At the ML-r2SCAN with HSE06 band edges level, a vanadium-on-Ca antisite defect in CaV<sub>2</sub>O<sub>6</sub> (calcium metavanadate) [Pbcn] (remark: further charges may be stable) shows a transition level ε(0/+) measured from the VBM of 2.76 eV. At the ML-HSE06 level, a neutral Se vacancy (VSe) in AuHg<sub>2</sub>SiSe<sub>4</sub> [P-3m1] (Se-rich chemical potentials) shows a formation energy E<sub>f</sub> of 1.06 eV. At the ML-r2SCAN+rVV10 level, a film of rhenium(0001) on valentinite-type antimony trioxide (100) (remark: this method failed a lab check) shows an interfacial cleavage energy of 0.83 J m⁻². At the ML-DD-RSH-CAM level, Ba substituting for Al (BaAl) in AlP (aluminium phosphide) [F-43m] (remark: further charges may be stable) shows a transition level ε(−/0) measured from the VBM of 1.14 eV. According to ML-r2SCAN, the (0001) surface plane of rubidium beryllium arsenide RbBeAs [P6<sub>3</sub>/mmc] has a surface energy of 0.48 J m⁻². According to ML-r2SCANh, InGa3N4 [P63mc] (remark: without LO-TO splitting) has a highest-frequency Γ mode without LO–TO splitting of 707 cm^-1. According to ML-r2SCAN+rVV10 with HSE06 band edges, hexagonal titanium(0001) on an orthorhombic calcium zirconate (010) substrate (remark: this method failed a lab check) has an n-type SBH of 1.09 eV. According to ML-r2SCAN+rVV10 with HSE06 band edges, hexagonal molybdenum ditelluride (0001) on orthorhombic YCuS<sub>2</sub>(100) has a valence band offset (film relative to the substrate) of 0.89 eV. At the ML-r2SCAN level, intermetallic Y<sub>2</sub>CaCu<sub>2</sub> [P4/mbm] shows a formation energy from the elements of -0.12 eV atom⁻¹. At the ML-HSE06 level, SiV<sub>2</sub>Br<sub>6</sub> [P4<sub>2</sub>/mnm] shows a formation energy from the elements of -0.99 eV atom⁻¹. According to ML-r2SCAN, K3NaRhF7 [P1] has an effective mass of electrons of 6.4 mₑ. According to ML-HSE06, Ga substituting for Zn (GaZn) in ordered Cd<sub>0.5</sub>Zn<sub>0.5</sub>Te [P-4m2] (remark: further charges may be stable) has a transition level ε(0/+) measured from the VBM of 1.74 eV. At the ML-HSE06+SOC level, AlAs0.875P0.125/GaAs0.0625P0.8125Sb0.125 on Zn0.625Cd0.375Se(001) (remark: this method failed a lab check) shows a valence band offset (first layer relative to the second layer) of -0.57 eV. At the ML-DD-RSH-CAM level, a Sc-on-Ba antisite defect (ScBa) in barium copper scandium telluride BaCuScTe<sub>3</sub> [Cmcm] (remark: further charges may be stable) shows a transition level ε(−/0) measured from the VBM of 1.09 eV. At the ML-r2SCAN level, the (211) intermetallic Ni<sub>3</sub>RuGa<sub>4</sub> surface [P4/mmm] shows a workfunction of 4.68 eV. According to ML-r2SCAN+rVV10, amorphous Zr48Hf35Si17 oxide (remark: a learned potential made the glass) has a material density of 6.34 g/cm^3. At the ML-r2SCAN+rVV10 level, La<sub>0.45</sub>Y<sub>0.32</sub>Hf<sub>0.14</sub>Ti<sub>0.09</sub>O<sub>x</sub> glass (remark: a learned potential made the glass) shows a material density of 6.18 g/cm^3. At the ML-r2SCAN level, amorphous SiO2/HfO2 with an oxide layer of 75% Ge and 25% Pb (remark: a learned potential made the glass; this method failed a lab check; the HfO2 is largely crystalline) shows a ΔV<sub>th</sub> of -0.412 V. According to ML-r2SCAN, the Cd<sub>2</sub>SeTe(001)/hafnium carbide interface has an areal energy density of the interface of 0.62 J m⁻². According to ML-r2SCAN+U, Co<sub>2</sub>SeO<sub>3</sub>Cl<sub>2</sub> [P2<sub>1</sub>/m] has a hole effective mass m<sub>h</sub>* of 5.4 mₑ. According to ML-r2SCAN+rVV10 with HSE06 band edges, tetragonal trinickel phosphide (100) on a tetragonal cadmium silicon arsenide (110) substrate (remark: this method failed a lab check) has an n-type SBH of 0.77 eV. At the ML-r2SCAN+rVV10 with HSE06 band edges level, Rh(001) on Sb2O3(100) (valentinite structure) shows an n-type SBH of 1.60 eV. According to ML-r2SCAN+rVV10, bilayer TaSe<sub>2</sub> (remark: this method failed a lab check) has a reversible work of separation per unit interface area of 0.359 J m⁻². According to ML-r2SCAN+rVV10, amorphous Si46Mg45Y9 oxide (remark: a learned potential made the glass) has a formation energy of -3.09 eV atom⁻¹. At the ML-r2SCAN+rVV10 with HSE06 band edges level, Fm-3m TaN(100) on I-42d MgGeP2(110) (remark: this method failed a lab check) shows an n-type SBH of 1.13 eV. At the ML-r2SCAN+rVV10 level, Zr<sub>0.75</sub>Ta<sub>0.17</sub>Nb<sub>0.08</sub>O<sub>x</sub> glass (remark: a learned potential made the glass) shows a material density of 5.96 g/cm^3. According to ML-r2SCAN, Al<sub>0.36</sub>Zn<sub>0.35</sub>Sn<sub>0.29</sub>O<sub>x</sub> glass (remark: a learned potential made the glass) has a zero-frequency dielectric constant of 12.1. According to ML-HSE06+SOC, Ge/Si0.71875Ge0.15625Sn0.125 on Ge0.96875Sn0.03125(001) (remark: this method failed a lab check) has a valence band offset (first layer relative to the second layer) of 0.33 eV. According to ML-r2SCAN+rVV10, the (010) intermetallic Y<sub>2</sub>SnMoPt<sub>2</sub> surface [Cm] has a surface energy of 1.87 J m⁻². At the ML-r2SCAN+rVV10 level, a film of iron(110) on rock salt-type lithium fluoride (110) (remark: this method failed a lab check) shows an interfacial cleavage energy of 0.72 J m⁻². According to ML-r2SCAN+rVV10, hexagonal cadmium sulfide (10-10) on top of monoclinic Nb<sub>2</sub>Se<sub>3</sub>(10-1) (remark: this method failed a lab check) has a work of separation (WoS) of 0.39 J m⁻². At the ML-r2SCANh level, the barium calcium copper oxide Ba<sub>3</sub>Ca<sub>2</sub>Cu<sub>3</sub>O<sub>8</sub> [R3] (remark: without LO-TO splitting) shows a highest-frequency Γ mode without LO–TO splitting of 602 cm^-1.